Crystal & Symmetry & Case & Functional & VBM depth below vacuum [eV] \\
\hline
sodium uranium sulfide Na₇US₆ & R3 & (022̄1) facet, from the bulk band edges & ML-r2SCAN+rVV10 & 3.9 \\